Estimated by a model fitted to DFT

Q: What does surrogate HSE06 hybrid DFT give for a germanium–sulfur defect pair (GeGa–SAs) in ZB gallium(III) arsenide (remark: shallow levels aren't counted)?
A: The (2+/0) charge transition level above the VBM is 0.93 eV.

Q: What does ML-predicted HSE06 hybrid DFT give for a platinum–carbon defect pair (Pt_Si–C_i) in 4H-carborundum (remark: shallow levels aren't counted)?
A: The (−/2−) charge transition level above the VBM is 2.6 eV.

Q: What does ML-estimated HSE06 hybrid DFT give for Na on Hf's site next to interstitial Ni in HfO2 (Pca21) (remark: shallow levels aren't counted)?
A: The (−/2−) charge transition level above the VBM is 3.06 eV.

Q: What does ML-HSE06 hybrid DFT give for calcium-site lithium next to vanadium in an interstitial position in fluorite calcium difluoride (remark: shallow levels aren't counted)?
A: The (2+/+) charge transition level above the VBM is 0.57 eV.

Task: estimate the ML-estimated HSE06 hybrid DFT result for a silver–phosphorus defect pair (AgMo–PS) in 2H-molybdenum(IV) sulfide (P63/mmc) (remark: shallow levels aren't counted).
Answer: (−/2−) charge transition level above the VBM 0.83 eV

Task: estimate the ML-predicted HSE06 hybrid DFT result for a silver–lithium defect pair (AgZr–LiZr) in hafnium zirconate (Pc) (alloy with ordered site occupancy) (remark: shallow levels aren't counted).
Answer: (−/2−) charge transition level above the VBM 1.23 eV

Task: estimate the ML-estimated HSE06 hybrid DFT result for a germanium–sodium defect pair (GeAl–NaAl) in α-aluminium oxide (remark: shallow levels aren't counted).
Answer: (2+/+) charge transition level above the VBM 0.33 eV

Task: estimate the ML-estimated HSE06 hybrid DFT result for a beryllium–chromium defect pair (Be_Al–Cr_i) in zincblende aluminium arsenide (F-43m) (remark: shallow levels aren't counted).
Answer: (0/−) charge transition level above the VBM 1.9 eV

Q: What does surrogate HSE06 hybrid DFT give for Fe on Si's site next to Zr on Si's site in β-Si3N4 (P63/m) (remark: shallow levels aren't counted)?
A: The (+/0) charge transition level above the VBM is 0.26 eV.

Task: estimate the surrogate HSE06 hybrid DFT result for an indium–titanium defect pair (InO–TiZn) in indium gallium zinc oxide (P2/m) (alloy with ordered site occupancy) (remark: shallow levels aren't counted).
Answer: (5+/3+) charge transition level above the VBM 1.23 eV

Q: What does ML-predicted HSE06 hybrid DFT give for cobalt in an interstitial position next to vanadium in an interstitial position in diamond cubic elemental silicon (Fd-3m) (remark: shallow levels aren't counted)?
A: The (+/0) charge transition level above the VBM is 0.75 eV.

Q: What does estimated HSE06 hybrid DFT give for In on O's site next to interstitial Mn in bixbyite In2O3 (Ia-3) (remark: shallow levels aren't counted)?
A: The (5+/3+) charge transition level above the VBM is 0.98 eV.

Q: What does ML-predicted HSE06 hybrid DFT give for a silver–carbon defect pair (AgGa–CSb) in cubic gallium(III) antimonide (remark: shallow levels aren't counted)?
A: The (−/2−) charge transition level above the VBM is 0.26 eV.

Task: estimate the ML-predicted HSE06 hybrid DFT result for a gallium–hafnium defect pair (GaGe–HfGe) in rutile germanium oxide (remark: shallow levels aren't counted).
Answer: (0/−) charge transition level above the VBM 0.3 eV

Task: estimate the estimated HSE06 hybrid DFT result for a sulfur–vacancy defect pair (SO–VSc) in C-type scandium(III) oxide (remark: shallow levels aren't counted).
Answer: (2+/+) charge transition level above the VBM 2.08 eV

Q: What does ML-HSE06 hybrid DFT give for a lanthanum–scandium defect pair (LaSi–ScSi) in sinoite (disilicon dinitride oxide) (remark: shallow levels aren't counted)?
A: The (2+/+) charge transition level above the VBM is 0.03 eV.

Q: What does ML-estimated HSE06 hybrid DFT give for a selenium–lithium defect pair (Se_N–Li_i) in c-boron nitride (remark: shallow levels aren't counted)?
A: The (2+/0) charge transition level above the VBM is 4.09 eV.

Task: estimate the surrogate HSE06 hybrid DFT result for Al on Zn's site next to interstitial Co in wurtzite ZnO (P63mc) (remark: shallow levels aren't counted).
Answer: (3+/2+) charge transition level above the VBM 0.74 eV

Task: estimate the surrogate HSE06 hybrid DFT result for La on Al's site next to Zr on Al's site in wurtzite AlN (P63mc) (remark: shallow levels aren't counted).
Answer: (2+/+) charge transition level above the VBM 0.15 eV

Q: What does estimated HSE06 hybrid DFT give for a complex of B at the Cu position and Mo at the Cu position in cuprite Cu2O (remark: shallow levels aren't counted)?
A: The (2+/+) charge transition level above the VBM is 0.75 eV.

Task: estimate the ML-HSE06 hybrid DFT result for a chlorine–manganese defect pair (Cl_O–Mn_i) in monoclinic zirconium oxide (remark: shallow levels aren't counted).
Answer: (+/0) charge transition level above the VBM 4.24 eV

Q: What does surrogate HSE06 hybrid DFT give for a scandium–yttrium defect pair (ScHf–YHf) in hafnon (hafnium orthosilicate) (remark: shallow levels aren't counted)?
A: The (+/0) charge transition level above the VBM is 0.17 eV.

Task: estimate the ML-HSE06 hybrid DFT result for a sodium–phosphorus defect pair (NaZn–PSe) in zincblende zinc(II) selenide (F-43m) (remark: shallow levels aren't counted).
Answer: (2+/0) charge transition level above the VBM 0.04 eV

Task: estimate the ML-predicted HSE06 hybrid DFT result for an yttrium–nitrogen defect pair (Y_La–N_i) in hexagonal lanthanum(III) oxide (P-3m1) (remark: shallow levels aren't counted).
Answer: (+/−) charge transition level above the VBM 2.6 eV

Q: What does ML-HSE06 hybrid DFT give for an iodine–scandium defect pair (IO–ScSi) in α-quartz silicon dioxide (remark: shallow levels aren't counted)?
A: The (+/0) charge transition level above the VBM is 2.11 eV.

Q: What does estimated HSE06 hybrid DFT give for a niobium–silicon defect pair (NbIn–SiP) in ZB indium(III) phosphide (remark: shallow levels aren't counted)?
A: The (+/0) charge transition level above the VBM is 1.11 eV.

Task: estimate the surrogate HSE06 hybrid DFT result for a selenium–gallium defect pair (Se_N–Ga_i) in hexagonal gallium(III) nitride (remark: shallow levels aren't counted).
Answer: (4+/2+) charge transition level above the VBM 1.5 eV

Q: What does ML-estimated HSE06 hybrid DFT give for Sn on Ga's site next to interstitial Mn in beta-Ga2O3 (C2/m) (remark: shallow levels aren't counted)?
A: The (2+/+) charge transition level above the VBM is 3.15 eV.

Q: What does surrogate HSE06 hybrid DFT give for a platinum–tin defect pair (PtGe–SnGe) in zincblende SiGe (alloy with ordered site occupancy) (remark: shallow levels aren't counted)?
A: The (+/0) charge transition level above the VBM is 0.08 eV.

Task: estimate the surrogate HSE06 hybrid DFT result for a beryllium–oxygen defect pair (Be_i–O_i) in diamond-cubic germanium (remark: shallow levels aren't counted).
Answer: (2+/0) charge transition level above the VBM 0.34 eV

Task: estimate the ML-HSE06 hybrid DFT result for a fluorine–manganese defect pair (F_As–Mn_i) in cubic boron monoarsenide (F-43m) (remark: shallow levels aren't counted).
Answer: (+/0) charge transition level above the VBM 0.7 eV